Estimates, from a fitted model

For each compound: ML-estimated atomic volume [Å³]; ML-estimated bulk modulus [gigapascals]
Ni0.6Zn0.4Fe2O4 10.44 180
Ti0.05Rb0.95BrO 27.8 14.8
H2KLuO7P2Pt 13.39 51
TmBiCr2O9 13.82 82
Cs2Re2ClF9 18.84 20.4
KH4SiN3 10.09 39.6
diboron triselenide (B2Se3) 22.0 18.3
Ta3H2C2Br5 18.79 32.8
CuBiH4ClO4 11.77 40.0
ScCuSe2O7 13.53 46.3
K2AgGaAs2 27.3 29.0
HgGa3AgSe2S4 22.9 52
K2Al3SbO8 14.81 66
BrCa7H7O2 15.13 53
Rb2As2PbS7 27.6 18.2
Cs3CrClO4 (P4/nmm, no. 129) 24.6 20.7
Cs0.94Li0.06TlBr2 38.3 13.3
AsAu 20.8 63
BaCdTe2O6 17.11 42.0
YbCuSb 22.0 65
AgO2 12.13 79
MoNb2O6 11.55 195
Fe2Te6H13NCl2O11 13.26 29.6
NaFeS4O14 13.00 33.9